Surrogate-model predictions

At the ML-estimated DFT-r2SCAN level, diffusion of interstitial tin in CdTe (cadmium telluride) (#216) (zinc-blende, neutral) shows a migration barrier of 0.65 eV.
At the ML-DFT-HSE06 level, diffusion of interstitial iron in HfO2 (hafnium oxide) (#29) (polar orthorhombic, +2 charge state) shows a migration barrier of 2.76 eV.
At the ML-DFT-HSE06 level, P migration by the vacancy mechanism in Y2O3 (Ia-3) (bixbyite, on O's site, paired with a vacancy of O, charge -1) shows a migration barrier of 2.92 eV.
At the estimated DFT-HSE06 level, vacancy-assisted diffusion of substitutional copper on beryllium sites in BeO (beryllium oxide) (#186) (wurtzite, -2 charge state) shows a migration barrier of 1.91 eV.
At the ML-predicted DFT-r2SCAN level, S migration by the vacancy mechanism in Sc2O3 (Ia-3) (bixbyite, on O's site, paired with a vacancy of O, charge +2) shows a migration barrier of 1.97 eV.
According to ML-predicted DFT-r2SCAN, Cd migration by the interstitial mechanism in Ge (Fd-3m) (diamond-cubic, charge 0) has a migration barrier of 0.83 eV.
According to ML-DFT-r2SCAN, diffusion of interstitial zinc in Cu2O (copper oxide) (#224) (cuprite, +2 charge state) has a migration barrier of 0.37 eV.
At the ML-estimated DFT-HSE06 level, Co migration by the interstitial mechanism in GaSb (F-43m) (zinc-blende, charge +2) shows a migration barrier of 0.51 eV.
According to surrogate DFT-HSE06, diffusion of interstitial molybdenum in HfSiO4 (#141) (zircon-type, +1 charge state) has a migration barrier of 0.89 eV.
According to ML-DFT-r2SCAN, Zn migration by the interstitial mechanism in Si3N4 (P63/m) (β-phase, charge +1) has a migration barrier of 0.11 eV.
At the surrogate DFT-HSE06 level, I migration by the interstitial mechanism in AlAs (F-43m) (zinc-blende, charge +3) shows a migration barrier of 1.73 eV.
At the surrogate DFT-r2SCAN level, diffusion of interstitial carbon in GeO2 (#152) (α-quartz, -2 charge state) shows a migration barrier of 1.75 eV.